Estimated by a model fitted to DFT

compound  method  remark  result
TaON(111)/Sr2TiO4(001) junction  ML-estimated r²SCAN+rVV10  -  work of separation (WoS) 0.8 J/m^2
YNi2(100)/TiW(100) [bcc (100)] junction  ML-estimated r²SCAN+rVV10  -  work of separation (WoS) 3.6 J/m^2
film of Ni(111) on CaWO4(112) (scheelite type)  ML-estimated r²SCAN+rVV10  this method failed a lab check: a work of adhesion's change between two substrates  interfacial cleavage energy 0.9 J/m^2
FeNi(100)/tetragonal BaTiO3(110) junction  ML-estimated r²SCAN+rVV10  this method failed a lab check: work of separation  work of separation (WoS) 1.5 J/m^2
Pnma HfSi(001) on I4/mmm In(001)  ML-estimated r²SCAN+rVV10  -  work of separation (WoS) 1.8 J/m^2
P63/mmc Ta3AlC2(0001) on Pm-3m PrCd(100)  ML-estimated r²SCAN+rVV10  -  work of separation (WoS) 3 J/m^2
NbRu(110)/Li3As(10-11) junction  ML-estimated r²SCAN+rVV10  this method failed a lab check: work of separation  work of separation (WoS) 2 J/m^2
film of Zr(0001) on C-terminated W2C(110) (ζ-Fe2N type)  ML-estimated r²SCAN+rVV10  this method has passed no lab check, and failed one on pairs that react  interfacial cleavage energy 5 J/m^2
P6/mmm TaB2(0001) on R-3c Al2O3(11-23)  ML-estimated r²SCAN+rVV10  this method failed a lab check: work of separation  work of separation (WoS) 2.3 J/m^2
Ta2B(101)/NaI(110) junction  ML-estimated r²SCAN+rVV10  this method failed a lab check: work of separation  work of separation (WoS) 0.9 J/m^2
film of Ca(111) on BaO(110) (rock salt type)  ML-estimated r²SCAN+rVV10  this method failed a lab check: a work of adhesion's change between two substrates  interfacial cleavage energy 1.1 J/m^2
Ta(111)/PtIn2(111) junction  ML-estimated r²SCAN+rVV10  -  work of separation (WoS) 4 J/m^2
Ca4Bi2O(001)/TiO2(100) [P4_2/mnm] junction  ML-estimated r²SCAN+rVV10  -  work of separation (WoS) 1 J/m^2
Ru4Si3(001)/Au(100) junction  ML-estimated r²SCAN+rVV10  -  work of separation (WoS) 2.8 J/m^2
I4/mcm Cr5B3(101) on Pm-3m SrMnO3(100)  ML-estimated r²SCAN+rVV10  this method failed a lab check: work of separation  work of separation (WoS) 3.9 J/m^2
ZrW2(110)/BaSrTi2O6(100) [perovskite (110)] junction  ML-estimated r²SCAN+rVV10  this method failed a lab check: work of separation  work of separation (WoS) 2.7 J/m^2
LaZn(110)/Nb3B4(001) junction  ML-estimated r²SCAN+rVV10  -  work of separation (WoS) 3.2 J/m^2
Fm-3m Pd(100) on P63/mcm Zr5Si3(0001)  ML-estimated r²SCAN+rVV10  -  work of separation (WoS) 5.1 J/m^2
P3221 SiO2(10-10) on Fd-3m Lu2Sn2O7(110)  ML-estimated r²SCAN+rVV10  -  work of separation (WoS) 2.1 J/m^2
BaCu4S3(011)/BaSnO3(110) junction  ML-estimated r²SCAN+rVV10  -  work of separation (WoS) 1.1 J/m^2
P63/mcm Hf5Si3(0001) on P-6m2 TaN(11-20)  ML-estimated r²SCAN+rVV10  -  work of separation (WoS) 4.1 J/m^2
F-43m BAs(111)B on P63/mmc InGaO3(0001)  ML-estimated r²SCAN+rVV10  -  work of separation (WoS) 3.1 J/m^2
I4/mcm Ni2B(211) on P4/mmm TiAlN2(001) [rock salt (100)]  ML-estimated r²SCAN+rVV10  -  work of separation (WoS) 3 J/m^2
TbMg(100)/MgO(100) junction  ML-estimated r²SCAN+rVV10  this method failed a lab check: work of separation  work of separation (WoS) 1 J/m^2